Estimates for ideal, clean interfaces

1. Yb(111)/ScAl3(111) stack: surrogate r2SCAN+rVV10 work of interfacial separation 1.96 J/m2
2. AlInAs2(112) [zincblende (110)]/BaZnF4(010) stack: surrogate r2SCAN+rVV10 work of interfacial separation 0.79 J/m2
3. CuMnAs(100)/YH2(111) stack: surrogate r2SCAN+rVV10 work of interfacial separation 2.04 J/m2
4. PtSi(100)/Te(10-10) stack: surrogate r2SCAN+rVV10 (remark: this method failed a lab check: work of separation) work of interfacial separation 1.54 J/m2
5. Pnnm PtGe2(110) on Pnma MoO3(100): surrogate r2SCAN+rVV10 (remark: this method failed a lab check: work of separation) work of interfacial separation 0.58 J/m2
6. Pt2Si(100)/Ni3S2(21-31) stack: surrogate r2SCAN+rVV10 work of interfacial separation 1.51 J/m2
7. Hf3Al3C5(0001)/Tc(10-11) stack: surrogate r2SCAN+rVV10 work of interfacial separation 4.01 J/m2
8. BaMoO3(100)/ZrSe3(001) stack: surrogate r2SCAN+rVV10 (remark: this method failed a lab check: work of separation) work of interfacial separation 1.38 J/m2
9. SrRuO3(100)/YB12(110) stack: surrogate r2SCAN+rVV10 work of interfacial separation 3.31 J/m2
10. Cu2WS4(001)/BeTe(100) stack: surrogate r2SCAN+rVV10 work of interfacial separation 0.49 J/m2
11. RuAl(110) on VSi-ended V3Si(001): surrogate r2SCAN+rVV10 (remark: this method has passed no lab check, and failed one on pairs that react) work of separation (WoS) 4.63 J/m2
12. CuGaTe2(110)/Bi2Se3(0001) stack: surrogate r2SCAN+rVV10 work of interfacial separation 0.2 J/m2